Compound & Symmetry & Case & Functional & Remark & E_vac − E_VBM [eV] \\
\hline
Al8P6Te3 & P3m1 & (11-20) surface, from the bulk band edges & ML-HSE06 & - & 5.14 \\
CaMnOS & Cm & (201) surface, from the bulk band edges & ML-r2SCAN & - & 4.58 \\
Ca2In2O5 & Cc & (100) surface, from the bulk band edges & ML-HSE06 & - & 6.21 \\
CuPS & Pnma & (043) surface, from the bulk band edges & ML-r2SCAN & - & 4.95 \\
CaH6K2O6 & R-3 & (0001) surface, from the bulk band edges & ML-r2SCAN & - & 4.75 \\
Sr2MnPt2O7 & C2 & (110) surface, from the bulk band edges & ML-r²SCAN+U & - & 4.07 \\
SiO2 & C2221 & (310) surface, from the bulk band edges & ML-HSE06 & - & 10.29 \\
LiLuO2 & P21/m & (10-1) surface, from the bulk band edges & ML-r2SCAN & - & 5.23 \\
O7SbTb3 & Cmcm & (010) surface, from the bulk band edges & ML-r2SCAN & 4f levels left out & 5.95 \\
CdZn4Te5 & I-4m2 & (100) surface, from the bulk band edges & ML-HSE06 & - & 5.59 \\
MgO3Po & R-3 & (0001) surface, from the bulk band edges & ML-HSE06 & - & 5.35 \\
Ba2NdBiO6 & P21/c & (100) surface, from the bulk band edges & ML-HSE06 & 4f levels left out & 6.37 \\
C12H10Cl2HgN4O2 & P2/c & (001) surface, from the bulk band edges & ML-r²SCAN+rVV10 & - & 6.54 \\
CoSSb & P213 & (100) surface, from the bulk band edges & ML-r2SCAN & - & 5.17 \\
H2CO3 & P21/m & (100) surface, from the bulk band edges & ML-HSE06 & - & 8.57 \\
Rb6NiS4 (rubidium nickel sulfide) & P63mc & (10-10) surface, from the bulk band edges & ML-HSE06 & - & 2.75 \\